- Ba2Ho(BO3)2Cl (P21/m), T/K = 300: ML-r2SCAN meta-GGA kL (no isotope scattering) 1.3 W/(m·K)
- Fm-3m RbCl(100) on I-42d CuBSe2(110): ML-r2SCAN+rVV10 with HSE06 band edges valence band discontinuity ΔEv (positive if higher in RbCl) -1.7 eV
- InPb2I5 (I4/mcm), (001) slab: ML-r2SCAN+rVV10 VBM depth below vacuum 5.9 eV
- Lu2Si2O7 (P41212): ML-r2SCAN meta-GGA (remark: without LO-TO splitting) ω_max(Γ) 1061 cm⁻¹
- ZnFe4V2O12 (P1): ML-r2SCAN+U formation enthalpy -1.9 eV per atom
- Mg2InSbN4 (Pmn21): ML-r2SCAN meta-GGA static dielectric constant κ 9
- CaGeN2 (Pbca), vacant nitrogen site: ML-DD-RSH-CAM (remark: further charges may be stable) (-/0) charge transition level above the VBM 3.2 eV
- AcPdO (Pnma), (210) slab: an ML model of the study of adsorption in HSE06 (starting from r2SCAN's structures) ΔE_H* (HSE06) -0.4 eV
- BaNiO3 (11-20) [P63/mmc]/AgInTe2 (110) [I-42d] interface, fit 3: ML-r2SCAN+rVV10 (remark: this method failed a lab check) work of separation (WoS) 0.7 J m-2
- MgSc4Al5 (P4/mmm), Sc and Mg on each other's sites, charge: 0: ML-r2SCAN meta-GGA close anti-site pair energy 0.2 eV
- Ta2RhAu (Pmmm): ML-r2SCAN meta-GGA bulk modulus B 233 GPa
- Al (111) [Fm-3m]/InN (0001)B [P63mc], fit 4: ML-r2SCAN+rVV10 with HSE06 band edges (remark: this method failed a lab check) φBn -0.9 eV
- PdCrO4 (I41md): ML-r2SCAN+U (remark: without LO-TO splitting) ω_max(Γ) 710 cm⁻¹
- amorphous Si27Ga6Se45S22: an ML model of a learned potential volumetric mass density 2.8 g/cm^3
- Cd2Ru(CN)6 (P-31m), T/K = 300: ML-r2SCAN meta-GGA kL (no isotope scattering) 2.0 W/(m·K)
- CaTe (Pnma), Te migration by the vacancy mechanism, charge: -2, path: the easiest: ML-r2SCAN+rVV10 on a learned potential's paths migration energy ΔEm 1.4 eV
- Ca2Zn6Ni7BiO21 (P4/mmm): ML-HSE06 hybrid DFT predicted band gap Eg 0.0 eV
- Ru(0001) on SiC(110) (zinc blende structure): ML-r2SCAN+rVV10 (remark: this method failed a lab check) interfacial cleavage energy 4.0 J m-2
- Tl3Sr/amorphous Al2O3 interface: ML-r2SCAN meta-GGA (remark: a learned potential made the glass) unrelaxed work of adhesion 1.2 J m-2
- amorphous As36B23Mg21Sn20 oxide: ML-r2SCAN meta-GGA (remark: a learned potential made the glass) static k value 9
- Li4PbCrO6 (C2): ML-r2SCAN+U predicted band gap Eg 1.0 eV
- Nb3Co on amorphous SiO2: ML-r2SCAN meta-GGA (remark: a learned potential made the glass) unrelaxed work of adhesion 2.1 J m-2
- Dy9Tm3Cd4Co6Ru2 (P4mm): ML-r2SCAN+D4 formation enthalpy -0.3 eV per atom
- Li2Al2CuNiSe6 (P4/mmm): ML-r2SCAN meta-GGA intrinsic resistivity at 300 K 57 uOhm cm